Hf10H18O2 [P21, no. 4] by ML-r2SCAN+rVV10 -> predicted bandgap energy 0.00 eV
YZnInS3 [Cmcm, no. 63] by ML-HSE06 -> predicted bandgap energy 2.57 eV
Sc4AgCd3 [P4/mmm, no. 123] by ML-r2SCAN -> ΔE_f -0.31 eV atom⁻¹
YRh5P2(121) slab [Immm, no. 71] by ML-r2SCAN -> workfunction 4.48 eV
ScZr4Ge3 [I4/mcm], (111) surface by an ML model of the study of adsorption in HSE06+D4 (starting from r2SCAN's structures) -> adsorption energy E_ads of CO calculated using HSE06 with the D4 dispersion correction -3.45 eV
BaSnO3/LaAl0.5Lu0.5O3 on LaLuO3(001) by an ML model of a dielectric-dependent hybrid + spin-orbit coupling (remark: this method failed a lab check) -> valence-band edge of BaSnO3 above that of LaAl0.5Lu0.5O3 -0.64 eV
Zr2C [Pnma], (210) surface by an ML model of the study of adsorption in HSE06 (starting from r2SCAN's structures) -> E_ads(H) from HSE06 -1.36 eV
Al alloyed with Ru (T = 700 K) by ML-r2SCAN -> Gibbs free energy of grain boundary segregation -0.48 eV